* amorphous Fe39Nb44Ta17: ML-r2SCAN (remark: a learned potential made the glass) avg. bond length 2.851 Å
* Ba₂Au₄SnSi₃ [P4̄m2]: ML-r2SCAN lowest of the three principal unscreened plasma energies 3.93 eV
* Th4CSb2 [I4/mmm]: ML-r²SCAN+rVV10 DOS(EF) 0.80 per eV per atom
* Hf6Ni16Sb7 [Fm-3m]: ML-r2SCAN phonon free energy Fph(100 K) 24.2 meV per atom
* Ca3Si2O7 [P21/c], at 300 K: ML-r2SCAN lattice thermal diffusivity (D_lat) 0.84 mm²/s
* Sc₇Ag₇Te₁₄WS₄ [P1]: ML-r²SCAN+rVV10 cohesive energy Ec 4.09 eV atom⁻¹
* Y₂Bi₂SeS₅ [Fddd], at 300 K: ML-r2SCAN lattice thermal conductivity including grain-boundary scattering (100 nm grains) 1.29 W m⁻¹ K⁻¹
* Y₄Pu₉In₂S₆ [R3m]: ML-r2SCAN phonon free energy Fph(100 K) 17.8 meV per atom
* Ir6GaAl5 [Cmmm]: ML-r2SCAN Debye-averaged speed of sound 3.25 km/s
* SrCuGaSeS2 [Cmcm]: ML-r2SCAN Fröhlich coupling constant α for electrons 1.11
* RuRhZnBi [F4̄3m]: ML-r2SCAN ε2 at 5 eV excluding the intraband (Drude) term 9.1
* C₁₂H₁₀As₂ [Pc]: ML-r²SCAN+rVV10 shifted to the HSE06 gap estimated onset–gap separation (E_onset − E_gap) 0.106 eV